Formula, Functional, Remark, Result
ZnxMg1−xS (x = 0.5625)/ZnxMg1−xS (x = 0.75) heterojunction grown on InP(001), ML-HSE06 + SOC, this method failed a lab check, valence band offset (Zn0.5625Mg0.4375S relative to Zn0.75Mg0.25S) -0.22 eV
ZnxMg1−xS (x = 0.5)/AlxGa1−xAs (x = 0.3125) heterojunction grown on GaAs(001), ML-HSE06 + SOC, this method failed a lab check, valence band offset (Zn0.5Mg0.5S relative to Al0.3125Ga0.6875As) -1.86 eV
InAs1−xPx (x = 0.0625)/In0.75Al0.125Ga0.125As0.3125P0.6875 heterojunction grown on InP(001), ML-HSE06 + SOC, this method failed a lab check, valence band offset (InAs0.9375P0.0625 relative to In0.75Al0.125Ga0.125As0.3125P0.6875) 0.43 eV
InAs1−xPx (x = 0.0625)/GaP1−xSbx (x = 0.875) heterojunction grown on GaAs(001), ML-HSE06 + SOC, this method failed a lab check, valence band offset (InAs0.9375P0.0625 relative to GaP0.125Sb0.875) -0.64 eV
MgS1−xSex (x = 0.5)/GaAs heterojunction grown on InP(001), ML-HSE06 + SOC, this method failed a lab check, valence band offset (MgS0.5Se0.5 relative to GaAs) -2.10 eV
GaAs1−xPx (x = 0.1875)/AlxGa1−xAs (x = 0.75) heterojunction grown on InP(001), ML-HSE06 + SOC, this method failed a lab check, valence band offset (GaAs0.8125P0.1875 relative to Al0.75Ga0.25As) 0.41 eV
GaAs1−xPx (x = 0.5625)/GaAs1−xPx (x = 0.1875) heterojunction grown on In0.625Ga0.375P(110), ML-HSE06 + SOC, this method failed a lab check, valence band offset (GaAs0.4375P0.5625 relative to GaAs0.8125P0.1875) -0.12 eV
InxGa1−xAs (x = 0.6875)/AlSb heterojunction grown on InAs(001), ML-HSE06 + SOC, this method failed a lab check, valence band offset (In0.6875Ga0.3125As relative to AlSb) -0.12 eV
CdSe1−xTex (x = 0.9375)/Hg0.4375Cd0.5Mg0.0625Te heterojunction grown on CdTe(001), ML-HSE06 + SOC, this method failed a lab check, valence band offset (CdSe0.0625Te0.9375 relative to Hg0.4375Cd0.5Mg0.0625Te) -0.20 eV
AlxGa1−xN (x = 0.6875)/In0.3125Al0.625Ga0.0625N heterojunction grown on GaN(0001), ML-HSE06 + SOC, this method failed a lab check, valence band offset (Al0.6875Ga0.3125N relative to In0.3125Al0.625Ga0.0625N) -0.41 eV
In0.375Al0.625N/Al0.3125Ga0.6875N on GaN(10−10), ML-HSE06 + SOC, this method failed a lab check, valence band offset (In0.375Al0.625N relative to Al0.3125Ga0.6875N) 0.17 eV
In0.3125Ga0.6875As0.5625Sb0.4375/In0.125Ga0.875As0.8125P0.1875 heterojunction grown on GaAs(001), ML-HSE06 + SOC, this method failed a lab check, valence band offset (In0.3125Ga0.6875As0.5625Sb0.4375 relative to In0.125Ga0.875As0.8125P0.1875) 0.78 eV
In0.8125Ga0.1875As0.6875P0.3125/InxGa1−xAs (x = 0.75) heterojunction grown on GaSb(001), ML-HSE06 + SOC, this method failed a lab check, valence band offset (In0.8125Ga0.1875As0.6875P0.3125 relative to In0.75Ga0.25As) -0.07 eV
AlxGa1−xN (x = 0.1875)/InxAl1−xN (x = 0.3125) heterojunction grown on AlN(10−10), ML-HSE06 + SOC, this method failed a lab check, valence band offset (Al0.1875Ga0.8125N relative to In0.3125Al0.6875N) -0.15 eV
InAs/InSb heterojunction grown on InP0.875Sb0.125(110), ML-HSE06 + SOC, this method failed a lab check, valence band offset (InAs relative to InSb) -1.02 eV
Zn0.0625Cd0.75Mg0.1875S/Zn0.5625Mg0.4375S0.3125Se0.5Te0.1875 heterojunction grown on Zn0.875Cd0.125Se(001), ML-HSE06 + SOC, this method failed a lab check, valence band offset (Zn0.0625Cd0.75Mg0.1875S relative to Zn0.5625Mg0.4375S0.3125Se0.5Te0.1875) -0.75 eV
Si0.0625Ge0.9375/In0.5Ga0.5As on In0.25Al0.75As(110), ML-HSE06 + SOC, this method failed a lab check, valence band offset (Si0.0625Ge0.9375 relative to In0.5Ga0.5As) 0.49 eV
Si/In0.5Al0.4375Ga0.0625As heterojunction grown on In0.625Al0.375As(001), ML-HSE06 + SOC, this method failed a lab check, valence band offset (Si relative to In0.5Al0.4375Ga0.0625As) 0.32 eV
In0.75Al0.25P0.5Sb0.5/In0.375Al0.25Ga0.375Sb on InAs0.75P0.25(001), ML-HSE06 + SOC, this method failed a lab check, valence band offset (In0.75Al0.25P0.5Sb0.5 relative to In0.375Al0.25Ga0.375Sb) -0.55 eV
Ge1−xSnx (x = 0.03125)/Si1−xGex (x = 0.5625) heterojunction grown on Si0.5Ge0.5(001), ML-HSE06 + SOC, this method failed a lab check, valence band offset (Ge0.96875Sn0.03125 relative to Si0.4375Ge0.5625) 0.54 eV
In0.4375Al0.5625As0.375Sb0.625/GaAs1−xSbx (x = 0.6875) heterojunction grown on InAs0.5P0.5(001), ML-HSE06 + SOC, this method failed a lab check, valence band offset (In0.4375Al0.5625As0.375Sb0.625 relative to GaAs0.3125Sb0.6875) -0.18 eV
Si1−xGex (x = 0.90625)/Si1−xGex (x = 0.78125) heterojunction grown on GaAs(110), ML-HSE06 + SOC, this method failed a lab check, valence band offset (Si0.09375Ge0.90625 relative to Si0.21875Ge0.78125) 0.08 eV
In0.4375Al0.5625P0.1875Sb0.8125/AlxGa1−xSb (x = 0.5) heterojunction grown on InAs(001), ML-HSE06 + SOC, this method failed a lab check, valence band offset (In0.4375Al0.5625P0.1875Sb0.8125 relative to Al0.5Ga0.5Sb) -0.08 eV
AlxGa1−xAs (x = 0.875)/GaP1−xSbx (x = 0.3125) heterojunction grown on Si0.25Ge0.75(001), ML-HSE06 + SOC, this method failed a lab check, valence band offset (Al0.875Ga0.125As relative to GaP0.6875Sb0.3125) -0.69 eV